Surrogate-model predictions

| Crystal | System | Functional | Pairing energy (In_{Hf}^0 + O_{i}^2+ ⇌ (In_{Hf}-O_{i})^2+, > 0 is attractive) [eV] |
|---|---|---|---|
| baddeleyite-type HfO2 | In_{Hf}–O_{i} pair | ML-estimated HSE06 | 0.7 |